In place of calculations or measurements, all entries below give a machine-learned model's estimate of what the named method would yield. Some random noise has been added.

This section concerns a single Ag interstitial placed at the ScCu-on-Si(100) interface (remark: an idealized interface), whose bulk-to-interface transfer energy (dopant energy at the best interface site minus that in the semiconductor) in ML-estimated r2SCAN meta-GGA is -2.5 eV.
When PtGe2 on Ge(111) with a single Zn atom replacing Ge at the interface (remark: an idealized interface) is treated with ML-estimated r2SCAN meta-GGA, the interface segregation energy (lowest-energy interface site minus semiconductor bulk site) is about -0.6 eV.
The binding energy (positive if they attract) (between neutral defects) that ML-estimated HSE06 hybrid DFT assigns to a Cl-for-O substitution paired with a Ni-for-Sc substitution in cubic Sc₂O₃ (Ia3̄) is 2.4 eV.
With exchange and correlation described by ML-estimated HSE06 hybrid DFT, the sequential binding energy (energy with which the preformed neutral cluster holds one further neutral interstitial) for one Cr atom in an interstitial position trapped by a vacancy whose nearest neighbours include four S in diamond-cubic Ge (Fd-3m) is about 2.0 eV.
If ML-estimated r2SCAN meta-GGA is used for substitutional Bi at an interface site in the a-Ga2O3/Ge(100) stack (remark: an idealized interface; a learned potential made the glass), the resulting interface segregation energy (referenced to the dopant inside the semiconductor, negative if the best interface site attracts it) is -0.8 eV.
According to ML-estimated r2SCAN+rVV10, the relaxed separation work (lower of the values for leaving the impurity on the film or on the substrate) for Ta(110) on C-terminated Ti3AlC(111) with 7.8 atoms/nm² of Cl between them (remark: this method has passed no lab check, and failed one on pairs that react) equals 0.9 J m⁻².
Method: ML-estimated HSE06 hybrid DFT; property: binding energy (positive if they attract) (between neutral defects); structure: a nitrogen–carbon defect pair (N$_\text{Ge}$–C$_\text{Ge}$) in germanium; value: 0.72 eV.
For Ni2B(101) coated with TiN(001), with 0.28 ML of Cl at the boundary (remark: this method has passed no lab check, and failed one on pairs that react), the ML-estimated r2SCAN+rVV10 relaxed work of adhesion is 1.2 J m⁻².
